# A fitted model's guesses for possibly hypothetical materials (not calculations)

PtAg4Au(102) surface [P4/mmm, #123] by ML-DFT-r2SCAN -> surface energy σ 1.08 J m⁻²